ML estimates.

compound; space group; case; method; result
Tl2MnF6; Fm-3m, #225; -; ML-r2SCAN+U; zero point energy 44.3 meV/atom
KAgP2O6; P21/c; -; ML-HSE06; predicted least direct gap with spin-orbit coupling 4.73 eV
Y8AlZnNi24; P63mc, #186; -; ML-r2SCAN; interband ε2 (3 eV) 12.2
KYPt4; P4/mmm, #123; -; ML-r2SCAN; interband ε2 (2 eV) 19.5
CaPt2Bi; Fm-3m, #225; -; ML-r2SCAN; density 12.6 g/cm³
C6H10N8O5; P-1, #2; -; ML-r2SCAN; r2SCAN gap without the coupling 2.97 eV
Ag3Ge9Sb3AsSe22; Cmmm, #65; -; ML-r2SCAN+rVV10; elastic constant (C13) 27 GPa
La2W3Ga4; P21/c; -; ML-r2SCAN; density 10.4 g/cm³
InSi2NbO8; I-4m2, #119; -; ML-r2SCAN shifted to the HSE06 gap; efficiency of an ideal solar cell 0.5 μm thick by direct absorption 0.0 %
V5Nb2; I4/mmm, #139; -; ML-r2SCAN; plasmonic quality −ε1/ε2 at 633 nm 0.05
Sc3GaO6; Pmmn; -; ML-r2SCAN; density 4.35 g/cm³
CaCoIr; Imma, #74; -; ML-r2SCAN; magnetisation 0.390 T
TiZnMo; I4mm, #107; -; ML-r2SCAN; permittivity at 633 nm (ε1) 7.0
Sc4CoNi2Ir; R-3m; -; ML-r2SCAN; resistivity times mean free path along best axis 15.8 ×10⁻¹⁶ Ω m²
In6Se7; P21/m, #11; at T = 300 K; ML-r2SCAN+rVV10; isochoric heat capacity 1.55 MJ/(m³ K)
ErCuSi; P63/mmc, #194; -; ML-r2SCAN; interband ε2 (0.75 eV) 18.8